Estimates, from a fitted model

# ML-estimated modulus of compression [GPa]; ML-estimated average volume per atom [Å³]
Sn0.94Ga0.06Te: 36.9 31.6
Co(OH)Br: 35.0 14.47
Hg0.94Ba1.2Cd0.8CuO4.08: 80 16.07
La1.2Sr2.7Ru0.94Ir0.06O7.31: 119 14.48
Li3In8Ti6Se6S5: 54 20.5
Nb0.2Mo0.8 (Im-3m): 243 15.90
Al3C3Cr4Gd2: 122 13.81
AlCoBrO2: 49.8 15.66
OsC2: 379 9.44
Y5B6: 105 16.09
PPdRh2 (Cmcm): 210 13.52
Au0.8Pd0.2: 175 16.39
Na2Ti0.98V0.02O3: 68 13.01
YbCd2Bi2: 43.5 29.5
LaRu4Cd0.1Sb11.9: 98 23.5
PrCrMoO6: 114 12.85
Nb5As8: 149 17.88
Mg0.48Fe0.52O (Fm-3m): 153 9.91
Zr3SiC2: 174 14.82
K(RuSb3)4: 94 23.9
Mg2C: 98 13.51
KCoBi3Br12: 14.4 33.1
Mg0.86Ga2.14Te4 (Fd-3m): 33.7 30.5
Ba0.2Zn0.8O: 112 13.61
MnAsO3: 81 13.13
Ta0.53W0.47B: 338 10.63
Cd2Sn (Fm-3m): 45.6 25.6
NdMnAsO0.8F0.2: 76 18.43
NaGaSe2: 30.9 24.2
NaAg3(RhO3)2: 110 12.82
Cr3Fe4NiSbO14: 193 10.36
C0.75Si0.25: 227 9.33